Properties predicted by machine learning for real and hypothetical materials.

ML-DFT (r2SCAN) predicts that Ba₂Cu(BO₃)₂ [C2/m] (for T = 300 K) has a 50% quantile of the κ_L-weighted phonon frequency distribution of 54.7 cm^-1.
ML-DFT (r2SCAN) gives La3SbO3 [C2/m] (at 300 K) a 50% quantile of the κ_L-weighted phonon frequency distribution of 43.9 cm^-1.
ML-r2SCAN+rVV10 gives Rb2U3Se8 [C2/m] (at 300 K) a 50% quantile of the κ_L-weighted phonon frequency distribution of 23.4 cm^-1.
ML-r2SCAN+rVV10 predicts that Ca₃ZnCd₂Te₂Se₄ [P1̄] (for T = 300 K) has a 50% quantile of the κ_L-weighted phonon frequency distribution of 29.4 cm^-1.
ML-DFT (r2SCAN) gives ZnGa₂P₂S [Cmc2₁] (for T = 300 K) a 50% quantile of the κ_L-weighted phonon frequency distribution of 49.8 cm^-1.
ML-DFT (r2SCAN) gives LaCuO₂ [Cm] (for T = 300 K) a 50% quantile of the κ_L-weighted phonon frequency distribution of 40.9 cm^-1.
ML-r2SCAN+rVV10 predicts that Mg₂HgSe₃ [Cc] (for T = 300 K) has a 50% quantile of the κ_L-weighted phonon frequency distribution of 24.1 cm^-1.
ML-DFT (r2SCAN) gives La₂MnO₄ [P4/ncc] (for T = 300 K) a 50% quantile of the κ_L-weighted phonon frequency distribution of 41.4 cm^-1.
ML-DFT (r2SCAN) gives Ba3ZnPtO6 [R-3c] (at 300 K) a 50% quantile of the κ_L-weighted phonon frequency distribution of 49.0 cm^-1.
ML-r2SCAN+rVV10 gives Sr₂MgAgSbPt₂S₁₀ [P4mm] (for T = 300 K) a 50% quantile of the κ_L-weighted phonon frequency distribution of 32.5 cm^-1.
ML-DFT (r2SCAN) gives Zn4B2S6O25 [P-3] (at 300 K) a 50% quantile of the κ_L-weighted phonon frequency distribution of 49.9 cm^-1.
ML-r2SCAN+rVV10 predicts that Sr2Bi2Se5 [P-3m1] (at 300 K) has a 50% quantile of the κ_L-weighted phonon frequency distribution of 38.2 cm^-1.
ML-DFT (r2SCAN) predicts that Li₄NH [I4₁/a] (for T = 300 K) has a 50% quantile of the κ_L-weighted phonon frequency distribution of 120 cm^-1.
ML-DFT (r2SCAN) predicts that CaSi2B2O8 [Fmm2] (at 300 K) has a 50% quantile of the κ_L-weighted phonon frequency distribution of 89.1 cm^-1.
ML-r2SCAN+U gives Y3WO6 [Cmc21] (at 300 K) a 50% quantile of the κ_L-weighted phonon frequency distribution of 57.7 cm^-1.
ML-DFT (r2SCAN) predicts that Li2UO4 [Pbam] (at 300 K) has a 50% quantile of the κ_L-weighted phonon frequency distribution of 65.4 cm^-1.
ML-r2SCAN+rVV10 gives BaAl₄S₇ [Pmn2₁] (for T = 300 K) a 50% quantile of the κ_L-weighted phonon frequency distribution of 91 cm^-1.
ML-r2SCAN+rVV10 predicts that RbCdCl3 [Pnma] (at 300 K) has a 50% quantile of the κ_L-weighted phonon frequency distribution of 31.0 cm^-1.
ML-DFT (r2SCAN) gives InAg₃Bi₄Te₃P₂S₁₅ [Cc] (for T = 300 K) a 50% quantile of the κ_L-weighted phonon frequency distribution of 17.3 cm^-1.
ML-DFT (r2SCAN) gives K₂ZnSnSe₄ [I4̄2m] (for T = 300 K) a 50% quantile of the κ_L-weighted phonon frequency distribution of 41.5 cm^-1.
ML-DFT (r2SCAN) predicts that KGe₃ [I4̄m2] (for T = 300 K) has a 50% quantile of the κ_L-weighted phonon frequency distribution of 32.4 cm^-1.
ML-r2SCAN+rVV10 gives Ca₅In₂As₆ [Pbam] (for T = 300 K) a 50% quantile of the κ_L-weighted phonon frequency distribution of 43.3 cm^-1.
ML-r2SCAN+rVV10 predicts that Y7Cd2Bi7Se22S [P-1] (at 300 K) has a 50% quantile of the κ_L-weighted phonon frequency distribution of 25.2 cm^-1.
ML-r2SCAN+U gives NiTcO₄ [Cmmm] (for T = 300 K) a 50% quantile of the κ_L-weighted phonon frequency distribution of 102 cm^-1.
ML-r2SCAN+rVV10 gives Ca₆TeS₅ [C2/m] (for T = 300 K) a 50% quantile of the κ_L-weighted phonon frequency distribution of 59.0 cm^-1.
ML-r2SCAN+rVV10 predicts that La₅Y₃MgMn₂Se₁₂ [P1] (for T = 300 K) has a 50% quantile of the κ_L-weighted phonon frequency distribution of 34.5 cm^-1.
ML-DFT (r2SCAN) gives CsIO₄ [I4₁/a] (for T = 300 K) a 50% quantile of the κ_L-weighted phonon frequency distribution of 28.8 cm^-1.
ML-DFT (r2SCAN) predicts that Ga₅As₂NSe₃ [Pmm2] (for T = 300 K) has a 50% quantile of the κ_L-weighted phonon frequency distribution of 52.7 cm^-1.
ML-r2SCAN+U predicts that Mg₂NbBO₆ [P3̄] (for T = 300 K) has a 50% quantile of the κ_L-weighted phonon frequency distribution of 85.9 cm^-1.
ML-r2SCAN+U predicts that Ni2W3O8 [C2/c] (at 300 K) has a 50% quantile of the κ_L-weighted phonon frequency distribution of 59.6 cm^-1.
ML-r2SCAN+U predicts that Ni₃Se₄O₁₀Br₂ [C2/m] (for T = 300 K) has a 50% quantile of the κ_L-weighted phonon frequency distribution of 40.3 cm^-1.
ML-r2SCAN+rVV10 predicts that GaYSe₃ [P3̄1m] (for T = 300 K) has a 50% quantile of the κ_L-weighted phonon frequency distribution of 36.8 cm^-1.